These calculated values have been blurred a little, so none is exact

crystal, symmetry, case, method, remark, result
alpha-GaN, -, first-neighbour pair formed by a single Li atom replacing Ga and Ge substituting for Ga, approximate HSE06, -, ε(0/-1) measured down from the conduction band edge 2.18 eV
InGaZnO4, P2/m, "N on O's site next to a vacancy of O, an ordered alloy", approximate HSE06, -, +2/+1 transition level relative to the CBM (downward) 2.19 eV
monoclinic HfO2, -, In_Hf substitutional defect immediately neighbouring the Al-on-Hf substitution, approximate HSE06, the host may rearrange around Al_Hf–In_Hf(+1); a lower state of Al_Hf–In_Hf(+1) may be missing; the host may rearrange around Al_Hf–In_Hf(0), transition level below conduction band (+1/0) 4.87 eV
4H-SiC, -, Be_Si-Ga_Si complex, approximate HSE06, -, CBM-referenced depth of ε(0/-1) 3.15 eV
"zircon, ZrSiO4", -, missing Zr atom, approximate HSE06, the host may rearrange around v_Zr(0), energy of the 0/-2 transition below the conduction band bottom 4.96 eV
theta-Al2O3, -, Mg_Al-V_Al pair, approximate HSE06, Mg_Al–v_Al can rearrange into a lower defect, E_C − ε(-1/-2) 5.29 eV
β-Si3N4, -, Si occupying one N site immediately neighbouring a vacancy on the N sublattice, approximate HSE06, -, depth of the 0/-2 level below the CBM 1.94 eV
sinoite (Si2N2O), -, vacancy of N next to a vacancy of Si, approximate HSE06, v_N–v_Si(-2) can rearrange into a lower defect; v_N–v_Si(-3) can rearrange into a lower defect; v_N–v_Si(-3) may not be converged; v_N–v_Si can rearrange into a lower defect, ε(-2/-3) measured down from the conduction band edge 2.95 eV
rutile SnO2, P42/mnm, single N atom replacing O and Al substituting for Sn on neighbouring sites, approximate HSE06, Al_Sn–N_O(+3) has rearranged away from the named sites, charge transition level (+4/+3) below the conduction band minimum 1.43 eV
wurtzite AlN, -, nearest-neighbour pair of Be at a site normally held by Al and Ca substituting for Al, approximate HSE06, -, depth of the -1/-2 level below the CBM 3.66 eV
monoclinic ZrO2, P21/c, nearest-neighbor pair of the O vacancy and substitutional C on the O sublattice, approximate HSE06, C_O–v_O(+6) may not be converged, charge transition level (+6/0) below the conduction band minimum 2.66 eV